Output of a DFT surrogate for possibly hypothetical materials:

With ML-r2SCAN, we obtain for Ti3MoPd in C2/m, No. 12 a plasma frequency of 3.0 eV. Calculations on PtTe/α-In2Se3 monolayer (octahedral In down) with ML-r2SCAN+rVV10 yield a work of adhesion W_adh for rigid separation of 0.4 J m⁻². With ML-r2SCAN+U, we obtain for Lu3Co3Te3MoO21 in C2, No. 5 a ΔHf of -2.0 eV atom⁻¹. Calculations on amorphous Hf72Ni28 oxynitride with 47% N with ML-r2SCAN with HSE06's shift (remark: a learned potential made the glass; this method failed a lab check) yield an estimated Tauc optical gap of 3.1 eV. Calculations on the Cs2PdAs2(1 1 0) surface in Cmcm, No. 63 with ML-r2SCAN yield an ionization energy of 1.8 eV. With ML-r2SCAN+rVV10, we obtain for Ga2Se3(010) with a CuScO2(11-22) overlayer, lattice match 2 (remark: this method failed a lab check) an interfacial work of separation of 1.2 J m⁻². Calculations on Pt(111)/N-terminated tungsten carbide-structured TaN(0001) with ML-r2SCAN+rVV10 (remark: this method failed a lab check) yield an interfacial work of separation of 2.6 J m⁻². With ML-r2SCAN, we obtain for Ba2Cu2Au in Cmmm, No. 65 a plasma frequency of 3.9 eV.